Properties predicted by machine learning for real and hypothetical materials (not calculations):

[ML-r²SCAN] PrSnF5 (C2/c): energy separation ΔE to the next valence band = 0.275 eV